CaSb2S4 (R-3m) was studied in ML-HSE06, where its predicted band gap with spin-orbit coupling equals 1.23 eV.

Y15Zr5V2Cu6Pt4 (I4/mcm) was studied in ML-r²SCAN, where its predicted band gap with spin-orbit coupling equals 0.00 eV.

Within ML-r²SCAN, Rh4Au (Cmcm) is found to have a predicted band gap with spin-orbit coupling of 0.00 eV.

Within ML-HSE06, ordered Ca5Sn0.5Ge0.5O6 (Fmmm) is found to have a predicted band gap with spin-orbit coupling of 2.04 eV.

CsKBa4O5 (P2/m) was studied in ML-HSE06, where its predicted band gap with spin-orbit coupling equals 3.03 eV.

Sr2Ca2LaSi2Hg2 (R3) was studied in ML-r²SCAN, where its predicted band gap with spin-orbit coupling equals 0.01 eV.

Within ML-r2SCAN+rVV10, Nb2LaUS4 (P2/m) is found to have a predicted band gap with spin-orbit coupling of 0.00 eV.

KMgTlTe (F-43m) was studied in ML-HSE06, where its predicted band gap with spin-orbit coupling equals 0.98 eV.

Within ML-r2SCAN+U, RbPuO4 (P2_1/c) is found to have a predicted band gap with spin-orbit coupling of 1.74 eV.

Be3AsH3 (Pm) was studied in ML-HSE06, where its predicted band gap with spin-orbit coupling equals 3.29 eV.

Bi9As3Os8Ru4 (P3m1) was studied in ML-r2SCAN+rVV10, where its predicted band gap with spin-orbit coupling equals 0.00 eV.

Within ML-HSE06, Cs4BeBiSb (P2_1/m) is found to have a predicted band gap with spin-orbit coupling of 1.11 eV.

Ag7CuGe4Se4S8 (P1) was studied in ML-r2SCANh, where its predicted band gap with spin-orbit coupling equals 1.47 eV.

Within ML-HSE06, RbAsI6 (C2/c) is found to have a predicted band gap with spin-orbit coupling of 0.82 eV.

Ca3MgSi2 (P2_1/c) was studied in ML-HSE06, where its predicted band gap with spin-orbit coupling equals 0.58 eV.

Within ML-HSE06, Co9Ti3Si16B2O50 (P1) is found to have a predicted band gap with spin-orbit coupling of 3.08 eV.